Properties predicted by machine learning for known or invented materials (not calculations):

- RbAlTeS in Cc: ML-r2SCAN and r2SCAN+rVV10 electronic permittivity 4.2
- Ag2CaSiF8 in P2/m: ML-DFT-HSE06 electronic permittivity 2.2
- NiMgSb4Se6S6 in P42/mnm: ML-r2SCAN+U and HSE06 electronic permittivity 8
- CuCeCaTe2Se in Cmcm: ML-r2SCAN and r2SCAN+rVV10 electronic permittivity 9
- CuTl2AsO4 in P21: ML-DFT-r2SCAN electronic permittivity by r2SCAN 4.7
- BaBi2MgO5 in Immm: ML-DFT-HSE06 electronic permittivity 5.1
- HgMgTe2 in P3m1: ML-r2SCAN and r2SCAN+rVV10 electronic permittivity 8
- UCa2Cs2S6 in C2/m: ML-r2SCAN+rVV10 and HSE06 electronic permittivity 4.3
- AlTmO3 in Pm: ML-DFT-HSE06 electronic permittivity 3.6
- Na8As2S in C2/m: ML-r2SCAN and HSE06 electronic permittivity 5.7
- CH4N6 in P-4m2: ML-DFT-r2SCAN electronic permittivity by r2SCAN 2.4
- RuY3GeS7 in P63: ML-DFT-HSE06 electronic permittivity 7.6
- GaZnBO4 in Imma: ML-DFT-r2SCAN electronic permittivity 3.6
- SnSr3Cs8P6 in Cc: ML-DFT-r2SCAN electronic permittivity by r2SCAN 5.8
- MgBa2O3 in C2/c: ML-DFT-r2SCAN electronic permittivity by r2SCAN 3.7
- Heusler TiFe2Si: ML-DFT-r2SCAN electronic permittivity 24
- GaInS3 in P3c1: ML-DFT-r2SCAN electronic permittivity by r2SCAN 6.1
- SrAgInF6 in P42nm: ML-DFT-r2SCAN electronic permittivity 2.3
- Ca2Si5N8 in Cmc21: ML-DFT-HSE06 electronic permittivity 4.1
- Ru3Bi2Cu3ZrCa9O24 in P-1: ML-DFT-HSE06 electronic permittivity 5.9
- CdMgSe2 in I-42d: ML-HSEsol electronic permittivity 5.0
- Fe2Sr3O6 in R-3c: ML-r2SCAN and HSE06 electronic permittivity 4.2
- NbCsAl2O6 in Fm-3m: ML-DFT-HSE06 electronic permittivity 3.6
- Mg5Ca6Si2As6P4 in P21/c: ML-r2SCAN and r2SCAN+rVV10 electronic permittivity 8